At the ML-r2SCAN+rVV10 level, InRb$_{4}$AsCl$_{12}$ (P4/mmm, #123) shows a hole mass of 2.18 m0.
According to ML-r2SCAN+rVV10, SnPa$_{2}$Te$_{6}$ (Cc, #9) has a hole mass of 1.34 m0.
According to ML-r2SCAN+rVV10, RbLiThCl6 (P-31c) has a hole mass of 14.7 m0.
According to ML-DFT-r2SCAN, MgP$_{2}$ (C2/c, #15) has a hole mass of 0.72 m0.
According to ML-DFT-r2SCAN, ZrHf$_{2}$Ca$_{3}$F$_{18}$ (Fm$\bar{3}$m, #225) has a hole mass of 11.1 m0.
According to ML-r2SCAN+rVV10, HfGeO4 (I41/amd) has a hole mass of 2.71 m0.
At the ML-r2SCAN+U level, Sr2AlCrO5 (P-1) shows a hole mass of 8.3 m0.
At the ML-DFT-r2SCAN level, CaSr$_{2}$K$_{6}$Br$_{10}$Cl$_{2}$ (P2$_{1}$, #4) shows a hole mass of 6.7 m0.
According to ML-r2SCAN+rVV10, PdSb$_{4}$O$_{6}$ (Fd$\bar{3}$m, #227) has a hole mass of 2.74 m0.
At the ML-DFT-r2SCAN level, V$_{2}$Zn$_{2}$Cu$_{3}$KO$_{10}$Cl (C2, #5) shows a hole mass of 4.3 m0.
At the ML-DFT-r2SCAN level, Sr2BiTaO6 (P4mm) shows a hole mass of 0.55 m0.
At the ML-DFT-r2SCAN level, Lu6O5F8 (C222) shows a hole mass of 3.18 m0.
According to ML-DFT-r2SCAN, NpInK$_{2}$O$_{6}$ (Fm$\bar{3}$m, #225) has a hole mass of 2.56 m0.
According to ML-r2SCAN+rVV10, Ir$_{2}$Si$_{3}$Se$_{3}$ (R$\bar{3}$, #148) has a hole mass of 0.227 m0.
At the ML-DFT-r2SCAN level, WSrBa$_{2}$O$_{6}$ (Fm$\bar{3}$m, #225) shows a hole mass of 2.76 m0.
At the ML-DFT-r2SCAN level, Tc$_{4}$Ti$_{3}$ThCs$_{4}$N$_{16}$ (P$\bar{1}$, #2) shows a hole mass of 5.5 m0.